Formula  Theory  GB segregation free energy [eV]
W with Ge in solid solution (750 K)  ML-r²SCAN  -1.49
Ni with Os in solid solution (400 K)  ML-r²SCAN  -0.17
H in hcp Co at 500 K  ML-r²SCAN  -0.18
Y in Ag at 750 K  ML-r²SCAN  -0.38
Ir with I in solid solution (600 K)  ML-r²SCAN  -1.80
As in Al at 800 K  ML-r²SCAN  -0.46
Sb in hcp Co at 450 K  ML-r²SCAN  -0.61
Ir with V in solid solution (600 K)  ML-r²SCAN  -0.14